Crystal & Symmetry & Case & Functional & E$_{m}$ [eV] \\
\hline
AlSi3C3N & P3m1 & C migration by the vacancy mechanism, charge: 2, path: the easiest & ML-HSE06 on a learned potential's paths & 3.6 \\
orthorhombic CuO$_{5}$TiZr & P2$_{1}$2$_{1}$2$_{1}$ & Ti vacancy hopping, ion charge: 2, path: the easiest & ML-HSE06 on a learned potential's paths & 2.0 \\
trigonal Ba$_{5}$Nb$_{4}$O$_{15}$ & P$\bar{3}$c1 & Ba vacancy hopping, ion charge: 2, path: the easiest & ML-HSE06 on a learned potential's paths & 0.8 \\
monoclinic Nd$_{2}$S$_{3}$ & C2/m & S vacancy hopping, ion charge: -2, path: the easiest & ML-r²SCAN+rVV10 on a learned potential's paths & 1.2 \\
Ti8NbV15O56 & R3 & Ti migration by the vacancy mechanism, charge: 3, path: the easiest & ML-r²SCAN on a learned potential's paths & 2.2 \\
triclinic AcAgCr$_{2}$O$_{8}$ & P1 & interstitial Ac diffusion, ion charge: 2, path: the easiest & ML-HSE06 on a learned potential's paths & 1.0 \\
orthorhombic PtTe$_{2}$ & Cmcm & Pt vacancy hopping, path: the easiest & ML-r²SCAN on a learned potential's paths & 2.0 \\
tetragonal BCaPdS & P4/nmm & Ca vacancy hopping, path: the easiest & ML-r²SCAN on a learned potential's paths & 1.2 \\
monoclinic MnO$_{2}$ & Cm & O vacancy hopping, ion charge: -2, path: the easiest & ML-r²SCAN+U on a learned potential's paths & 1.4 \\
cubic HfRu$_{2}$Ta & Fm$\bar{3}$m & interstitial Ru diffusion, path: the easiest & ML-r²SCAN on a learned potential's paths & 0.4 \\
Sr5P6 & Cmmm & P migration by the interstitial mechanism, path: the easiest & ML-r²SCAN on a learned potential's paths & 0.9 \\
BiScSe3 & R3c & Se migration by the vacancy mechanism, charge: -2, path: the easiest & ML-r²SCAN on a learned potential's paths & 0.7 \\
LiAl4Sb2As3 & P21/c & Li migration by the vacancy mechanism, charge: 2, path: the easiest & ML-HSE06 on a learned potential's paths & 0.9 \\
K2UO4 & I4/mmm & O migration by the vacancy mechanism, charge: -2, path: the easiest & ML-HSE06 on a learned potential's paths & 0.6 \\
orthorhombic CaO$_{2}$Si & Imma & Ca vacancy hopping, ion charge: 2, path: the easiest & ML-r²SCAN on a learned potential's paths & 1.3 \\
tetragonal GeSeY & P4/nmm & Se vacancy hopping, path: the easiest & ML-r²SCAN+rVV10 on a learned potential's paths & 1.1 \\
hexagonal NSi & P$\bar{6}$m2 & N vacancy hopping, path: the easiest & ML-r²SCAN on a learned potential's paths & 2.5 \\
triclinic Mo$_{6}$S$_{8}$Sc & P1 & interstitial S diffusion, path: the easiest & ML-r²SCAN on a learned potential's paths & 0.6 \\
K2HoWO4(PO4) & Ibca & Ho migration by the vacancy mechanism, charge: 1, path: the easiest & ML-HSE06 on a learned potential's paths & 2.4 \\
Li2SnS3 & P6322 & Li migration by the vacancy mechanism, charge: 1, path: the easiest & ML-HSE06 on a learned potential's paths & 0.4 \\
rhombohedral O$_{6}$Ra$_{4}$Ru & R$\bar{3}$c & Ra vacancy hopping, ion charge: 2, path: the easiest & ML-HSE06 on a learned potential's paths & 1.1 \\
Sr2Ta5O9 & P4/mmm & O migration by the vacancy mechanism, path: the easiest & ML-r²SCAN on a learned potential's paths & 1.3 \\
triclinic Na$_{5}$O$_{15}$PuW$_{4}$ & P$\bar{1}$ & interstitial Na diffusion, ion charge: 1, path: the easiest & ML-r²SCAN on a learned potential's paths & 0.4 \\
NbB2 & I41/amd & B migration by the interstitial mechanism, path: the easiest & ML-r²SCAN on a learned potential's paths & 0.4 \\